Estimated by a model fitted to DFT

We ran estimated r2SCAN+rVV10 on I4/mmm MoSi$_{2}$(001) grown on R3c ZnSnO$_{3}$(11$\bar{2}$0) (remark: this method failed a lab check: work of separation) and found that its work of separation is 2.8 J/m². When P4/mmm TiAl(110) grown on Fm$\bar{3}$m NaCl(100) is calculated with estimated r2SCAN+rVV10 (remark: this method failed a lab check: work of separation), the work of separation is 0.7 J/m². We ran estimated r2SCAN+rVV10 on La(111) in contact with Sr-terminated SrSnO$_{3}$(010) (orthorhombic perovskite type) (remark: this method failed a lab check: a work of adhesion's change between two substrates) and found that its work of separation is 1.4 J/m². We ran estimated r2SCAN+rVV10 on R$\bar{3}$c Al$_{2}$O$_{3}$(01$\bar{1}$2) grown on C2/c LiTa$_{3}$O$_{8}$(010) and found that its work of separation is 2.3 J/m².